Estimated by a model fitted to DFT

Crystal & Space group & Case & Theory & Remark & Result \\
\hline
wurtzite GaN & P63mc & complex of substitutional Zr on the Ga site and Sr occupying one Ga site at nearest-neighbour separation & ML-predicted HSE06 & - & charge-conserving binding energy for Sr_Ga(0) + Zr_Ga(+1) → Sr_Ga–Zr_Ga(+1) 0.22 eV \\
alpha-Al2O3 & - & Fe on Al's site next to interstitial O & estimated HSE06 & - & association energy for Fe_Al(0) + O_i(+1) → Fe_Al–O_i(+1) 0.62 eV \\
tetragonal SrTiO3 & - & diffusing In interstitials in the +1 charge state & ML-r2SCAN & - & diffusion barrier 0.99 eV \\
YOF & R-3m & B migration by the interstitial mechanism, rhombohedral, charge +1 & ML-HSE06 & - & long-range migration barrier 1.05 eV \\
α-quartz SiO2 & - & first-neighbour pair formed by the Ge_Si substitutional defect and an interstitial Cu atom & ML-predicted HSE06 & - & complex binding energy with E_F at mid-gap 0.1 eV \\
4H-SiC & P63mc & B-on-Si substitution in the first coordination shell of Sb substituting for C & ML-predicted HSE06 & - & charge-conserving binding energy for B_Si(0) + Sb_C(+1) → B_Si–Sb_C(+1) 2.26 eV \\
β-Si3N4 & - & first-neighbour pair formed by a vacant N site and a single Ga atom replacing Si & ML-predicted HSE06 & - & binding energy associated with Ga_Si(-1) + v_N(+1) → Ga_Si–v_N(0) 1.77 eV \\
beta-Ga2O3 & - & C_O-Mo_Ga complex & ML-HSE06 & shallow levels aren't counted & E(+7/+6) − E_VBM 0.72 eV \\
diamond cubic Si & Fd-3m & Pd substituting for Si paired with a single Ga atom replacing Si at nearest-neighbour distance & surrogate HSE06 & - & binding energy (positive if they attract) (between neutral defects) 1.16 eV \\
fluorite CaF2 & - & nearest-neighbour pair of a single Ga atom replacing Ca and Al substituting for Ca & ML-predicted HSE06 & shallow levels aren't counted & -1/-2 level, VBM-referenced 8.69 eV \\
BAs & F-43m & interstitial nitrogen diffusion, zinc-blende, charge -3 & ML-r2SCAN & - & migration barrier 1.9 eV \\
wurtzite AlN & - & Sn replacing an Al atom next to a H_i interstitial & ML-estimated HSE06 & - & neutral complex dissociation energy 3.39 eV \\
bixbyite Sc2O3 & - & nearest-neighbor pair of nitrogen substituting for oxygen and a hafnium atom occupying a scandium site & estimated HSE06 & - & binding energy with the Fermi level at mid-gap 0.61 eV \\
rock-salt MgO & - & chlorine replacing an oxygen atom paired with substitutional gallium on the magnesium sublattice & ML-predicted HSE06 & shallow levels aren't counted & location of ε(+2/0) above the valence band edge 5.01 eV \\
rhombohedral LaAlO3 & - & H interstitial with charge -1 & surrogate r2SCAN & - & migration barrier 0.9 eV \\
zinc-blende SiGe & - & extra Fe atom between lattice sites in the first coordination shell of an extra O atom between lattice sites, an ordered alloy & ML-estimated HSE06 & shallow levels aren't counted & (+1/0) level measured from the valence band maximum 0.52 eV \\